AgCr₄InSe₈ (space group F-43m, no. 216)
functional: ML-hybrid DFT (HSE06)
refr. index: 3.12

Ni₃P₃Ti (space group Pbca, no. 61)
functional: ML-r2SCAN+rVV10
lowest energy among non-FM spin configurations, referenced to FM: -1 meV per magnetic atom

YGa3Te4 (space group R-3m)
functional: ML-r2SCAN+rVV10
Poisson's ratio: 0.267

AsO₅Y₂ (space group Imm2, no. 44)
functional: ML-DFT (r2SCAN)
C12: 69 GPa